Machine-learning estimates, not calculations

surrogate r²SCAN+rVV10 predicts that P63/mmc PdTe(0001) on Cmc21 Ag2GeS3(100) (remark: this method failed a lab check: work of separation) has a work of separation of 0.71 J/m². surrogate r²SCAN+rVV10 gives hexagonal CdSe(10$\bar{1}$0)/rhombohedral RbTbSe$_2$(10$\bar{1}$4) a work of separation of 0.46 J/m². surrogate r²SCAN+rVV10 predicts that orthorhombic Ti$_3$B$_4$(001)/orthorhombic KCuO$_2$(110) (remark: this method failed a lab check: work of separation) has a work of separation of 5.12 J/m². surrogate r²SCAN+rVV10 predicts that hexagonal Mg(10$\bar{1}$1)/tetragonal K$_2$MgH$_4$(001) (remark: this method failed a lab check: work of separation) has a work of separation of 0.32 J/m². surrogate r²SCAN+rVV10 predicts that the Si$_3$N$_4$(0001) (β-silicon nitride type)–Ir(001) interface (remark: this method failed its lab check) has a work of separation of 2.8 J/m². surrogate r²SCAN+rVV10 gives C2/m Ni3Sn4(20-1) on Fm-3m Pt(100) a work of separation of 3.6 J/m². surrogate r²SCAN+rVV10 predicts that cubic GaAs(110)/orthorhombic CaTiO$_3$(010) has a work of separation of 0.48 J/m². surrogate r²SCAN+rVV10 gives P21/m TaSe3(001) on F-43m SiGe(110) (remark: this method failed a lab check: work of separation) a work of separation of 0.98 J/m². surrogate r²SCAN+rVV10 predicts that the wurtzite-structured BeO(10$\bar{1}$0)–K(110) interface (remark: this method failed a lab check: a work of adhesion's change between two substrates) has a work of separation of 0.41 J/m². surrogate r²SCAN+rVV10 gives cubic Fe(110)/trigonal CaZn$_2$P$_2$(10$\bar{1}$1) (remark: this method failed a lab check: work of separation) a work of separation of 2.24 J/m². surrogate r²SCAN+rVV10 gives Pnma SrNbO3(010) on Cmc21 Cs2S3(010) (remark: this method failed a lab check: work of separation) a work of separation of 1.26 J/m². surrogate r²SCAN+rVV10 gives hexagonal Os(0001)/tetragonal Hf$_2$Si(101) a work of separation of 4.53 J/m². surrogate r²SCAN+rVV10 gives cubic TaN(100)/monoclinic Ca$_3$WO$_6$(010) (remark: this method failed a lab check: work of separation) a work of separation of 2.21 J/m². surrogate r²SCAN+rVV10 gives the rhombohedral perovskite-structured LaAlO$_3$(10$\bar{1}$4)–Pd(111) interface (remark: this method failed a lab check: a work of adhesion's change between two substrates) a work of separation of 1.35 J/m². surrogate r²SCAN+rVV10 gives trigonal Co$_2$AlSi$_2$(0001)/hexagonal Zr$_2$InN(0001) a work of separation of 4.22 J/m². surrogate r²SCAN+rVV10 gives trigonal PtSe$_2$(0001)/cubic BAs(111)A (remark: this method failed a lab check: work of separation) a work of separation of 0.92 J/m².